Estimated by a model fitted to DFT

ML-r²SCAN+rVV10 gives a W (111) [Pm-3n]/cubic HfO2 (111) junction (remark: this method failed a lab check: work of separation) a work of separation of 2.53 J/m². ML-r²SCAN+rVV10 gives P63/mcm Ti5Si3(0001) on P-6m2 ZrTe(11-20) a work of separation of 2.64 J/m². ML-r²SCAN+rVV10 predicts that a tetragonal Zr3Ge (100)/rhombohedral LaCuO3 (01-12) junction has a work of separation of 7.55 J/m². ML-r²SCAN+rVV10 predicts that an orthorhombic V6Si5 (010)/rhombohedral LiPb (10-11) junction has a work of separation of 1.81 J/m². ML-r²SCAN+rVV10 gives a cubic Ir (111)/rhombohedral RbDyS2 (10-11) junction (remark: this method failed a lab check: work of separation) a work of separation of 1.23 J/m². ML-r²SCAN+rVV10 predicts that a cubic BeS (100)/trigonal La2O2S (0001) junction has a work of separation of 1.75 J/m². ML-r²SCAN+rVV10 predicts that a tetragonal Ni2B (110)/rhombohedral BaSiF6 (11-20) junction (remark: this method failed a lab check: work of separation) has a work of separation of 0.52 J/m². ML-r²SCAN+rVV10 predicts that Pm-3m NdZn(110) on P4/mbm Hf3Si2(110) has a work of separation of 3.04 J/m². ML-r²SCAN+rVV10 predicts that the MnP-structured NiGe (210)–Ag (111) interface (remark: this method has passed no lab check, and failed one on pairs that react) has a work of separation of 1.88 J/m². ML-r²SCAN+rVV10 predicts that P4/mbm Nb3B2(100) on P63/mmc Zr(0001) has a work of separation of 4.1 J/m². ML-r²SCAN+rVV10 gives a hexagonal Ti3AlC2 (0001)/orthorhombic GdAlO3 (110) junction (remark: this method failed a lab check: work of separation) a work of separation of 2.58 J/m². ML-r²SCAN+rVV10 predicts that Fd-3m MgCu2(100) on Pm-3n V3Sb(111) has a work of separation of 3.08 J/m².